Machine-learning estimates, not calculations

crystal & symmetry & case & theory & remark & result \\
\hline
HfO2 & Pca21 & Ag on Hf's site next to La on Hf's site & surrogate HSE06 & shallow levels aren't counted & charge-state transition level (0/-1) referenced to the VBM 0.92 eV \\
diamond cubic Si & Fd-3m & interstitial Li next to interstitial Na & ML-estimated HSE06 & shallow levels aren't counted & charge-state transition level (+2/0) referenced to the VBM 0.98 eV \\
C & Fd$\bar{3}$m & silicon substitutional adjacent to a zinc substitutional & ML-HSE06 & shallow levels aren't counted & charge-state transition level (-1/-2) referenced to the VBM 4.33 eV \\
anatase TiO$_{2}$ & I4$_{1}$/amd & niobium-on-titanium substitution adjacent to a sulfur-on-oxygen substitution & ML-HSE06 & shallow levels aren't counted & charge-state transition level (+3/+1) under the CBM 1.55 eV \\
ZnS & F$\bar{4}$3m & arsenic interstitial migration, zinc-blende, neutral charge state & ML-predicted r2SCAN & - & migration barrier 0.7 eV \\
wurtzite AlN & P63mc & Fe on Al's site next to S on N's site & surrogate HSE06 & - & binding energy of the complex (energy cost of separating the pair) for (Fe$_\text{Al}$-S$_\text{N}$)$^{-1}$ from Fe$_\text{Al}^{-1}$ + S$_\text{N}^{0}$ 0.93 eV \\
zinc-blende InP & - & arsenic-on-indium substitution adjacent to an indium-site vacancy & ML-predicted HSE06 & shallow levels aren't counted & charge-state transition level (0/-1) referenced to the VBM 0.55 eV \\
bixbyite In2O3 & Ia-3 & C on O's site next to Sr on In's site & ML-predicted HSE06 & shallow levels aren't counted & charge-state transition level (+3/+1) referenced to the VBM 2.56 eV \\
monoclinic ZrO$_{2}$ & - & beryllium-on-zirconium substitution adjacent to a strontium-on-zirconium substitution & ML-HSE06 & - & binding energy of the complex (energy cost of separating the pair) for (Be$_\text{Zr}$-Sr$_\text{Zr}$)$^{-4}$ from Be$_\text{Zr}^{-2}$ + Sr$_\text{Zr}^{-2}$ -0.06 eV \\
Al$_{2}$O$_{3}$ & R$\bar{3}$c & arsenic interstitial migration, corundum, 1+ charge state & ML-estimated r2SCAN & - & migration barrier 2.19 eV \\
zinc-blende SiGe & F$\bar{4}$3m & manganese-on-silicon substitution adjacent to a sodium-on-silicon substitution, compositionally ordered alloy & estimated HSE06 & - & binding energy of the complex (energy cost of separating the pair) for (Mn$_\text{Si}$-Na$_\text{Si}$)$^{-2}$ from Mn$_\text{Si}^{-1}$ + Na$_\text{Si}^{-1}$ 0.42 eV \\
hexagonal La$_{2}$O$_{3}$ & - & iodine-on-oxygen substitution adjacent to a scandium-on-lanthanum substitution & ML-estimated HSE06 & - & binding energy of the complex (energy cost of separating the pair) for (I$_\text{O}$-Sc$_\text{La}$)$^{+1}$ from I$_\text{O}^{+1}$ + Sc$_\text{La}^{0}$ 1 eV \\
cubic CaF$_{2}$ & - & chlorine-on-fluorine substitution adjacent to a titanium-on-calcium substitution & estimated HSE06 & - & binding energy of the complex (energy cost of separating the pair) for (Cl$_\text{F}$-Ti$_\text{Ca}$)$^{+2}$ from Cl$_\text{F}^{0}$ + Ti$_\text{Ca}^{+2}$ 1.06 eV \\
α-quartz SiO2 & P3221 & Na on Si's site next to Sc on Si's site & ML-HSE06 & - & binding energy of the complex (energy cost of separating the pair) for (Na$_\text{Si}$-Sc$_\text{Si}$)$^{-3}$ from Na$_\text{Si}^{-2}$ + Sc$_\text{Si}^{-1}$ -0.77 eV \\
4H-SiC & P6$_{3}$mc & chromium-on-carbon substitution adjacent to a vanadium-on-silicon substitution & ML-estimated HSE06 & shallow levels aren't counted & charge-state transition level (0/-1) referenced to the VBM 2.35 eV \\
diamond-cubic Ge & Fd$\bar{3}$m & gallium substitutional adjacent to a beryllium interstitial defect & surrogate HSE06 & - & binding energy of the complex (energy cost of separating the pair) for Fermi energy at mid-gap 0.87 eV \\
wurtzite BeO & P63mc & Nb on Be's site next to interstitial H & ML-estimated HSE06 & - & binding energy of the complex (energy cost of separating the pair) for (Nb$_\text{Be}$-H$_\text{i}$)$^{-4}$ from Nb$_\text{Be}^{-3}$ + H$_\text{i}^{-1}$ -0.15 eV \\
ZrHfO$_{4}$ & Pc & strontium-on-hafnium substitution adjacent to a zirconium-site vacancy, compositionally ordered alloy & surrogate HSE06 & shallow levels aren't counted & charge-state transition level (-4/-6) referenced to the VBM 2.51 eV \\
wurtzite ZnO & - & gallium-on-oxygen substitution adjacent to a zinc-site vacancy & surrogate HSE06 & - & binding energy of the complex (energy cost of separating the pair) for (Ga$_\text{O}$-V$_\text{Zn}$)$^{+3}$ from Ga$_\text{O}^{+3}$ + V$_\text{Zn}^{0}$ 5.5 eV \\
rock-salt MgO & - & gallium-on-magnesium substitution adjacent to a lutetium-on-magnesium substitution & ML-HSE06 & - & binding energy of the complex (energy cost of separating the pair) for Fermi energy at the conduction band edge 0.67 eV \\
alpha-GaN & - & antimony-on-gallium substitution adjacent to a gallium-site vacancy & estimated HSE06 & shallow levels aren't counted & charge-state transition level (+1/0) referenced to the VBM 1.12 eV \\
ZnGaInO$_{4}$ & P2/m & calcium interstitial migration, ordered crystalline, 2+ charge state & estimated HSE06 & - & migration barrier 1.13 eV \\
Si$_{2}$N$_{2}$O & Cmc2$_{1}$ & nitrogen on the oxygen site adjacent to a titanium-on-silicon substitution & surrogate HSE06 & - & binding energy of the complex (energy cost of separating the pair) for neutral defects -0.02 eV \\
SnO2 & P42/mnm & Cd migration by the interstitial mechanism, rutile, charge +2 & estimated HSE06 & - & migration barrier 0.2 eV \\
quartz-type GeO$_{2}$ & - & sulfur-on-oxygen substitution adjacent to a silicon-on-oxygen substitution & estimated HSE06 & - & binding energy of the complex (energy cost of separating the pair) for Fermi energy at the conduction band edge 0.93 eV \\
beta-Ga$_{2}$O$_{3}$ & C2/m & cobalt interstitial defect adjacent to an oxygen interstitial & surrogate HSE06 & shallow levels aren't counted & charge-state transition level (+2/+1) under the CBM 1.98 eV \\
zinc-blende GaP & - & sulfur-on-phosphorus substitution adjacent to an iron interstitial defect & surrogate HSE06 & shallow levels aren't counted & charge-state transition level (+2/+1) referenced to the VBM 0.59 eV \\
zinc-blende GaSb & F$\bar{4}$3m & carbon-on-gallium substitution adjacent to a gallium-site vacancy & estimated HSE06 & - & binding energy of the complex (energy cost of separating the pair) for (C$_\text{Ga}$-V$_\text{Ga}$)$^{-1}$ from C$_\text{Ga}^{+1}$ + V$_\text{Ga}^{-2}$ 0.67 eV \\
2H-MoS2 & P63/mmc & K on Mo's site next to interstitial F & ML-predicted HSE06 & shallow levels aren't counted & charge-state transition level (-1/-2) referenced to the VBM 0.61 eV \\
β-Si$_{3}$N$_{4}$ & P6$_{3}$/m & bromine-on-nitrogen substitution adjacent to a titanium-on-silicon substitution & ML-HSE06 & - & binding energy of the complex (energy cost of separating the pair) for (Br$_\text{N}$-Ti$_\text{Si}$)$^{+1}$ from Br$_\text{N}^{+1}$ + Ti$_\text{Si}^{0}$ 1.7 eV \\
cubic BAs & - & silver-on-boron substitution adjacent to a beryllium-on-boron substitution & surrogate HSE06 & - & binding energy of the complex (energy cost of separating the pair) for (Ag$_\text{B}$-Be$_\text{B}$)$^{0}$ from Ag$_\text{B}^{+1}$ + Be$_\text{B}^{-1}$ 0.56 eV \\
h-BN & P6$_{3}$/mmc & cobalt interstitial defect adjacent to an iron interstitial defect & estimated HSE06 & shallow levels aren't counted & charge-state transition level (0/-1) under the CBM 1.09 eV \\